At the ML-r²SCAN level, amorphous B21.9Y16.1Na3.3O58.7 (remark: a learned potential made the glass) shows a static dielectric constant of 10.1.
At the ML-r²SCAN level, amorphous Si60Mg28Ge12 oxide (remark: a learned potential made the glass) shows a static dielectric constant of 5.80.
According to ML-r²SCAN, amorphous Si22.8Ge9.4In1.3O66.4 (remark: a learned potential made the glass) has a static dielectric constant of 4.53.
At the ML-r²SCAN level, amorphous Ga15.1Ge14.8Zn8.9O61.2 (remark: a learned potential made the glass) shows a static dielectric constant of 10.3.